Machine-learning estimates, not calculations

Q: What does ML-r2SCAN+rVV10 give for a film of bcc Mo (110) on monoclinic Ag₂SiS₃ (101̄) (remark: this method failed a lab check: work of separation)?
A: The work of separation is 2.76 J/m².

Task: estimate the ML-r2SCAN+rVV10 result for a film of hexagonal Ti (0001) on trigonal Sb₂Te (0001).
Answer: work of separation 2.3 J/m²

Task: estimate the ML-r2SCAN+rVV10 result for a film of hexagonal GaN (101̄0) on trigonal BaMg₂P₂ (101̄1).
Answer: work of separation 1.06 J/m²

Task: estimate the ML-r2SCAN+rVV10 result for a film of cubic FeRh (111) on cubic BaTe (100) (remark: this method failed a lab check: work of separation).
Answer: work of separation 1.41 J/m²

Q: What does ML-r2SCAN+rVV10 give for a film of MAX-phase Ti₂AlN (0001) on hexagonal SrAgP (0001) (remark: this method failed a lab check: work of separation)?
A: The work of separation is 2.93 J/m².

Task: estimate the ML-r2SCAN+rVV10 result for a film of orthorhombic Li₂PdO₂ (001) on hexagonal WSe₂ (0001).
Answer: work of separation 0.32 J/m²

Q: What does ML-r2SCAN+rVV10 give for a film of cubic TiIr₃ (110) on half-Heusler HoAuSn (110) (remark: this method failed a lab check: work of separation)?
A: The work of separation is 3.73 J/m².

Q: What does ML-r2SCAN+rVV10 give for a film of A15 Nb₃Te (100) on NaCl-type HoS (100)?
A: The work of separation is 2.02 J/m².